Estimates, from a fitted model

Each compound, then its ML-estimated atomic volume Ω [Å³]
LuBi4I2BrO6 21
RbHIF7 15.5
NdK2LiV2O8 15.2
Si2.8Ge1.2Rh11 13.5
LiNb6I11 32
Na2TeMoO6 (P21/c) 14.6
MnInCo2 (Fm-3m) 13.6
Dy3Mn3Al2Si 19.8